Machine-learning estimates, not calculations

crystal, symmetry, case, functional, result
4H-silicon carbide, "P63mc, no. 186", Li-on-Si substitution paired with a F-on-Si substitution, ML-estimated HSE06, binding energy (positive if they attract) (Fermi level at mid-gap) 2.68 eV
β-Si3N4, P63/m, C on N's site next to Zr on Si's site, ML-estimated HSE06, binding energy (positive if they attract) (C_N(-1) + Zr_Si(-1) → C_N–Zr_Si(-2)) -1.01 eV
quartz (silica), "P3221, no. 154", vacant Si site paired with a Lu-on-Si substitution, ML-HSE06, binding energy (positive if they attract) (Lu_Si(0) + v_Si(0) → Lu_Si–v_Si(0)) 3.47 eV
rutile tin dioxide, "P42/mnm, no. 136", Na-on-Sn substitution paired with a Mg-on-Sn substitution, ML-HSE06, binding energy (positive if they attract) (Mg_Sn(0) + Na_Sn(0) → Mg_Sn–Na_Sn(0)) 1.92 eV
monoclinic hafnium oxide, -, Si-on-Hf substitution paired with an Ag-on-Hf substitution, ML-predicted HSE06, binding energy (positive if they attract) (Ag_Hf(0) + Si_Hf(0) → Ag_Hf–Si_Hf(0)) 1.13 eV
hexagonal lanthanum oxide, "P-3m1, no. 164", Ge-on-La substitution paired with a Ga-on-La substitution, ML-predicted HSE06, binding energy (positive if they attract) (Ga_La(0) + Ge_La(+1) → Ga_La–Ge_La(+1)) 0.38 eV
zinc-blende GaAs, F-43m, "S on As's site next to interstitial vanadium (V, which isn't a vacancy)", surrogate HSE06, binding energy (positive if they attract) (Fermi level at the conduction band's bottom) 0.45 eV
quartz-type germanium dioxide, -, interstitial H paired with a Se-on-O substitution, ML-HSE06, binding energy (positive if they attract) (between neutral defects) 0.2 eV
gallium phosphide (GaP), -, interstitial Fe paired with a Cd-on-Ga substitution, ML-HSE06, binding energy (positive if they attract) (Cd_Ga(-1) + Fe_i(+1) → Cd_Ga–Fe_i(0)) 0.57 eV
hafnium silicate (HfSiO4), "I41/amd, no. 141", native Si interstitial paired with a Fe-on-Hf substitution, ML-HSE06, binding energy (positive if they attract) (Fe_Hf(-2) + Si_i(-2) → Fe_Hf–Si_i(-4)) 0 eV
beta-gallium oxide, -, Ta-on-Ga substitution paired with a Mg-on-Ga substitution, ML-estimated HSE06, binding energy (positive if they attract) (Fermi level at mid-gap) 0.98 eV
baddeleyite (zirconia), -, Y-on-Zr substitution paired with a Si-on-O substitution, estimated HSE06, binding energy (positive if they attract) (Si_O(-2) + Y_Zr(-1) → Si_O–Y_Zr(-3)) -0.49 eV
wurtzite GaN, P63mc, Br on N's site next to In on Ga's site, ML-predicted HSE06, binding energy (positive if they attract) (Br_N(+2) + In_Ga(0) → Br_N–In_Ga(+2)) -0.09 eV
corundum (alumina), -, interstitial C paired with a Zn-on-Al substitution, ML-predicted HSE06, binding energy (positive if they attract) (between neutral defects) 3.79 eV
hexagonal boron nitride, -, Ga-on-N substitution paired with an Al-on-B substitution, ML-estimated HSE06, binding energy (positive if they attract) (Al_B(0) + Ga_N(+2) → Al_B–Ga_N(+2)) 2.16 eV
silicon (Si), -, interstitial N paired with interstitial Mn, ML-estimated HSE06, binding energy (positive if they attract) (Mn_i(+1) + N_i(0) → Mn_i–N_i(+1)) 2.12 eV
sinoite (disilicon dinitride oxide), -, Si on the O site paired with a La-on-Si substitution, ML-estimated HSE06, binding energy (positive if they attract) (between neutral defects) 2.74 eV
HZO (HfZrO4), "Pc, no. 7", "P-on-O substitution paired with a La-on-Zr substitution, alloy in an ordered configuration", estimated HSE06, binding energy (positive if they attract) (La_Zr(-1) + P_O(-1) → La_Zr–P_O(-2)) -0.15 eV
wurtzite AlN, P63mc, Be on Al's site next to Fe on Al's site, ML-HSE06, binding energy (positive if they attract) (Be_Al(-1) + Fe_Al(0) → Be_Al–Fe_Al(-1)) 0.11 eV
zinc-blende SiGe, -, "interstitial Fe paired with a P-on-Ge substitution, alloy in an ordered configuration", ML-estimated HSE06, binding energy (positive if they attract) (between neutral defects) 0.08 eV
zinc-blende ZnS, -, Na-on-Zn substitution paired with an Al-on-Zn substitution, surrogate HSE06, binding energy (positive if they attract) (between neutral defects) 3.89 eV
germanium (Ge), -, interstitial Na paired with a lattice vacancy, surrogate HSE06, binding energy (positive if they attract) (v_Ge(-3) + Na_i(+1) → v_Ge–Na_i(-2)) 1.25 eV
cubic Y2O3, Ia-3, C on Y's site next to Cl on O's site, ML-predicted HSE06, binding energy (positive if they attract) (Fermi level at the conduction band's bottom) 2.89 eV
cubic Sc2O3, Ia-3, Nb on Sc's site next to interstitial Mn, ML-HSE06, binding energy (positive if they attract) (Nb_Sc(+2) + Mn_i(+3) → Nb_Sc–Mn_i(+5)) -1.22 eV
α-tin monoxide, -, S-on-O substitution paired with a B-on-Sn substitution, ML-estimated HSE06, binding energy (positive if they attract) (B_Sn(+1) + S_O(0) → B_Sn–S_O(+1)) 0.6 eV
cubic boron arsenide, "F-43m, no. 216", interstitial H paired with a P-on-B substitution, ML-predicted HSE06, binding energy (positive if they attract) (Fermi level at the valence band's top) 0.14 eV
bixbyite In2O3, Ia-3, Re on In's site next to interstitial O, estimated HSE06, binding energy (positive if they attract) (Re_In(+1) + O_i(0) → Re_In–O_i(+1)) 2.37 eV
zinc oxide (ZnO), -, interstitial Mn paired with a vacant O site, ML-estimated HSE06, binding energy (positive if they attract) (v_O(0) + Mn_i(+1) → v_O–Mn_i(+1)) 0.77 eV
rhombohedral lanthanum aluminate, "R-3c, no. 167", Ti-on-La substitution paired with a Mn-on-La substitution, estimated HSE06, binding energy (positive if they attract) (Mn_La(-1) + Ti_La(0) → Mn_La–Ti_La(-1)) 0.29 eV
2H-tungsten disulfide, "P63/mmc, no. 194", interstitial O paired with a Na-on-W substitution, ML-estimated HSE06, binding energy (positive if they attract) (Fermi level at the valence band's top) 1.33 eV
diamond (carbon), -, Zn substitutional paired with a S substitutional, surrogate HSE06, binding energy (positive if they attract) (between neutral defects) 7.39 eV
CuAu-I ordered InGaAs2, "P-4m2, no. 115", "Sn-on-Ga substitution paired with a B-on-In substitution, alloy in an ordered configuration", ML-estimated HSE06, binding energy (positive if they attract) (Fermi level at the conduction band's bottom) 0.07 eV